Estimates, from a fitted model

compound | ML-estimated band gap [electron volts]
TlZn2InO5 2.2
orthorhombic ZnHg2Se3 (Pnma, No. 62) 0.59
ZnIn2SiAs4 1.1
CeFeCuS3 1.1
monoclinic Cs5GaSe4 (P2_1/m, No. 11) 2.9
Rb2NiCl4 2.9
Al0.53Ga0.47Sb 1.2
K6Ta3.76Nb0.24S25 2.0
Cs4BiAs2.7P0.3Se7 1.3
LaCd3P2.85As0.15 0.74
Cs0.95Rb0.05DySiS4 3.6
Na0.5AlAg0.5Te2 2.2
AgNa2SbSe4 1.5
SrZnSnS4 2.9
CdCsGdS3 3.5
K2SrSiTe4 2.0